Output of a DFT surrogate for known or invented materials (not calculations).

Crystal	Symmetry	Case	Method	Remark	Result
Cu₃TiO₆	Ibca	-	ML-r2SCAN+U	-	bulk modulus B 176 GPa
Ca₆Mg₂As₂Se₅	P6₃/mmc	-	ML-r²SCAN	-	r2SCAN electronic dielectric constant 5.96
In0.25Ga0.75As0.75Sb0.25/Al0.4375Ga0.5625As0.0625Sb0.9375 on AlP0.625Sb0.375(001)	-	-	ML-HSE06 + SOC	this method failed a lab check	valence band offset Ev(In₀.₂₅Ga₀.₇₅As₀.₇₅Sb₀.₂₅) − Ev(Al₀.₄₃₇₅Ga₀.₅₆₂₅As₀.₀₆₂₅Sb₀.₉₃₇₅) -0.40 eV
Dy₂AuAl₆Si₄	P1	-	ML-r²SCAN	4f levels left out	estimated VBM–CBM gap 0.00 eV
a-Y₀.₄₇Fe₀.₂₈Co₀.₁₅Bi₀.₁	-	-	ML-r²SCAN	a learned potential made the glass	formation energy per atom (E_form) -0.03 eV/atom
K₃NaHf₂O₆	C2/m	(010) face, from the bulk band edges	ML-r²SCAN	-	ionization potential 4.05 eV
Zn₃AlAsS₃	C2/m	-	ML-r²SCAN	-	average linear thermal expansion coefficient at room temperature 7.3 10⁻⁶/K
(SF₆)(F₂)	R-3	(10-11) face	ML-r2SCAN+rVV10	-	ionization potential 9.65 eV
cubic CsF(100) deposited on pyrochlore Ca₂Nb₂O₇(110)	-	-	ML-r2SCAN+rVV10 with HSE06 band edges	-	valence band offset Ev(CsF) − Ev(Ca₂Nb₂O₇) -2.44 eV
single-layer α-In₂Se₃ (tetrahedral In down)/IrTe₂ interface	-	-	ML-r2SCAN+rVV10 with HSE06 band edges	this method failed a lab check	electron Schottky barrier 0.96 eV
melt-quenched amorphous Si₀.₅₂Mg₀.₃₈Y₀.₁O₁.₅₇	-	-	ML-r²SCAN	a learned potential made the glass	estimated electronic band gap taking tail states into account 4.44 eV
a-SiO₂–Ba₃Re interface	-	-	ML-r²SCAN	a learned potential made the glass; this method failed a lab check	effective gate work function φm,eff 2.79 eV
LiZn2AlSe4	I-4	temperature: 300	ML-r²SCAN	-	κL (avg., isotopically pure, 300 K, r2SCAN-BTE) 11.9 W/(m K)
Tl₈CdCuBr₈F₃	Pnma	-	ML-r2SCAN and r2SCAN+rVV10	-	optical dielectric constant 4.71
orthorhombic CrSBr(001) covered by hexagonal Mo₂GaC(10-10)	-	-	ML-r2SCAN+rVV10	this method failed a lab check	work of separation W_sep 0.49 J/m^2
Sc₂MnNiGa₄	Amm2	-	ML-GGA-PBEsol	-	bulk modulus B 113 GPa